Estimated by a model fitted to DFT

## 3C-carborundum, pair made of a boron dopant on a silicon site and a cobalt dopant on a silicon site
ML-estimated HSE06 results
binding energy Eb for neutral pair from neutral constituents (energy cost of separating the pair): 0.95 eV

## orthorhombic yttrium(III) fluoride, diffusion of interstitial cobalt, q=+1
estimated HSE06 results
migration barrier: 1.34 eV

## β-gallium sesquioxide (space group C2/m, no. 12), pair made of a nitrogen interstitial defect and the oxygen self-interstitial
ML-predicted HSE06 results
binding energy Eb for (N_i-O_i)′′′ formed from N_i′ + O_i′′ (energy cost of separating the pair): 0.04 eV

## 2H-MoS2 (space group P63/mmc), Mg on Mo's site next to Nb on Mo's site
surrogate HSE06 results
remark: shallow levels aren't counted
(0/−) charge transition level below the CBM: 1.32 eV